| crystal | space group | functional | remark | result |
|---|---|---|---|---|
| Y3Ni on amorphous Al2O3 | - | ML-r²SCAN | a learned potential made the glass | unrelaxed work of separation 3.77 J m⁻² |
| Ca6Al3Ga6N13 | Cmc21 | ML-GGA-PBEsol | - | E_f -0.93 eV atom⁻¹ |